Estimated by a model fitted to DFT

* zinc-blende CdTe, F_Te substitutional defect and an empty Te lattice site side by side: surrogate HSE06 (remark: shallow levels aren't counted) transition level for +3/+1 relative to the VBM 0.82 eV